- tetragonal Bi1 Ge1 Ti1 [I4_1md], (110)-oriented surface: ML-r2SCAN WF 4.25 eV
- Cu(100)/1L α-In2Se3 (octahedral In down) contact: ML-r²SCAN+rVV10 unrelaxed work of separation W_sep 1.58 J m-2